Machine-learning estimates, not calculations

* InSb(110)/BeO$_{2}$H$_{2}$(001) interface: ML-estimated r2SCAN+rVV10 separation work 0.3 J/m²
* Tl$_{2}$O(0001)/OsP$_{2}$(010) interface: ML-estimated r2SCAN+rVV10 separation work 0.6 J/m²
* BaPd(010)/MgV$_{2}$O$_{6}$(001) interface: ML-estimated r2SCAN+rVV10 (remark: this method failed a lab check: work of separation) separation work 1.4 J/m²
* Nb$_{3}$B$_{4}$(101)/CuSe$_{2}$(010) interface: ML-estimated r2SCAN+rVV10 separation work 3.1 J/m²
* ZrB$_{2}$(10$\bar{1}$1)/rhombohedral BaTiO$_{3}$(11$\bar{2}$0) interface: ML-estimated r2SCAN+rVV10 (remark: this method failed a lab check: work of separation) separation work 1.6 J/m²
* InGaO$_{3}$(0001)/ZrSe$_{2}$(0001) interface: ML-estimated r2SCAN+rVV10 separation work 0.2 J/m²
* NbB$_{2}$(11$\bar{2}$0)/Pt(111) interface: ML-estimated r2SCAN+rVV10 separation work 4.9 J/m²
* baddeleyite-structured ZrO$_{2}$(111)–Sr(111) interface: ML-estimated r2SCAN+rVV10 (remark: this method failed a lab check: a work of adhesion's change between two substrates) ideal work of separation (W$_{sep}$) 1 J/m²
* NiGe(210)–Ce(111) interface: ML-estimated r2SCAN+rVV10 (remark: this method has passed no lab check, and failed one on pairs that react) ideal work of separation (W$_{sep}$) 3 J/m²
* MgSe(100)/Cu$_{2}$CdGeTe$_{4}$(001) interface: ML-estimated r2SCAN+rVV10 separation work 0.4 J/m²
* Li(110)/KPrS$_{2}$(10$\bar{1}$4) interface: ML-estimated r2SCAN+rVV10 (remark: this method failed a lab check: work of separation) separation work 0.7 J/m²
* NbB(001)/Ni$_{3}$Si(111) interface: ML-estimated r2SCAN+rVV10 separation work 4.4 J/m²
* Bi$_{2}$O$_{2}$Se(112)/CaBr$_{2}$(010) interface: ML-estimated r2SCAN+rVV10 separation work 0.6 J/m²
* GaSb(110)/cubic SrZrO$_{3}$(100) interface: ML-estimated r2SCAN+rVV10 separation work 0.6 J/m²
* TiSe$_{2}$(0001)/SnSe$_{2}$(0001) interface: ML-estimated r2SCAN+rVV10 (remark: this method failed a lab check: work of separation) separation work 0.3 J/m²
* TiSe$_{2}$(0001)/t-HfO$_{2}$(001) interface: ML-estimated r2SCAN+rVV10 (remark: this method failed a lab check: work of separation) separation work 0.3 J/m²
* Pm-3m NiAl(110) on Fm-3m InTe(100): ML-estimated r2SCAN+rVV10 separation work 1.1 J/m²
* ScTe(10$\bar{1}$0)/BaAl$_{2}$Te$_{4}$(100) interface: ML-estimated r2SCAN+rVV10 (remark: this method failed a lab check: work of separation) separation work 0.4 J/m²
* PtIn$_{2}$(110)/t-HfO$_{2}$(100) interface: ML-estimated r2SCAN+rVV10 (remark: this method failed a lab check: work of separation) separation work 0.8 J/m²
* Ta$_{4}$N$_{5}$(001)/Nb(110) interface: ML-estimated r2SCAN+rVV10 separation work 3.9 J/m²
* Y(0001) on MgGa2O4(001) (spinel structure): ML-estimated r2SCAN+rVV10 (remark: this method failed a lab check: a work of adhesion's change between two substrates) ideal work of separation (W$_{sep}$) 2.1 J/m²
* R32 Ni3Se2(10-11) on I4/mmm Sr4As2O(001): ML-estimated r2SCAN+rVV10 (remark: this method failed a lab check: work of separation) separation work 0.8 J/m²
* A15 W(110)/AlSb(110) interface: ML-estimated r2SCAN+rVV10 (remark: this method failed a lab check: work of separation) separation work 2.7 J/m²
* P42/mnm Bi2MgO6(100) on R-3m MgCN2(01-12): ML-estimated r2SCAN+rVV10 separation work 1.4 J/m²